# Learned estimates of DFT results for known or invented materials

compound & symmetry & method & hole mass [m_e] \\
\hline
Cs$_{3}$AgHg$_{2}$Cl$_{8}$ & No. 164 & ML-r²SCAN+rVV10 & 2.79 \\